All values below are estimates from a machine-learned model of what the named method would give, not calculations or measurements. Some random noise has been added.

For substitutional N on the O site paired with an interstitial Cu atom at nearest-neighbour distance in rhombohedral LaAlO3, the neutral-pair binding energy (positive when the pair is more stable than its separate neutral parts) at the ML-predicted HSE06 level of theory is about 3.8 eV.
The ML-predicted r2SCAN number for the segregation energy (best interface site versus semiconductor bulk, negative values favour pile-up) of the Na/Ge(110) heterointerface hosting substitutional Be on the Ge site (remark: an idealized interface) is -1.0 eV.
For a pair of adjacent defects in anatase TiO2 comprising a single Ru interstitial and an extra vanadium atom between lattice sites, we find the ML-predicted HSE06 binding energy (neutral pair relative to its separate neutral parts, positive if bound) to be 0.9 eV.
For the Zn_i defect and a substitutional Be atom side by side in germanium, ML-predicted HSE06 gives the neutral-pair binding energy (positive when the pair is more stable than its separate neutral parts) as 2.1 eV.
Result for an interstitial Fe atom paired with Y at a site normally held by Zr at nearest-neighbour distance in ZrO2 (P21/c) (remark: all defects neutral), ML-predicted HSE06 level, pairwise binding energy: 4.74 eV.
The work of separation obtained with ML-predicted r2SCAN+rVV10 for the Cu(111)/Ni2Si(210) (Co2Si structure) boundary decorated with Cr at 1/3 monolayer coverage (remark: this method has passed no lab check, and failed one on pairs that react) is 3.1 J/m2.
ML-predicted r2SCAN dopant segregation energy (positive if the dopant prefers the semiconductor interior to every interface site) for TiB2 on Si(111) with one Au atom in an interstitial position at the interface (remark: an idealized interface): about -1.8 eV.
